Surrogate-model predictions

Task: estimate the ML-r²SCAN+rVV10 result for tetragonal Ir3Si(101)/orthorhombic NiSb2(101).
Answer: work of separation 2.45 J m⁻²

Q: What does ML-r²SCAN+rVV10 give for I-42m Cu2CdGeTe4(001) on Pm-3m BaZrO3(100)?
A: The work of separation is 0.84 J m⁻².

Q: What does ML-r²SCAN+rVV10 give for cubic Pr2O3(110)/orthorhombic RuAl2(111)?
A: The work of separation is 1.75 J m⁻².

Task: estimate the ML-r²SCAN+rVV10 result for Fm-3m HfB12(110) on Fd-3m YPt2(110).
Answer: work of separation 4.34 J m⁻²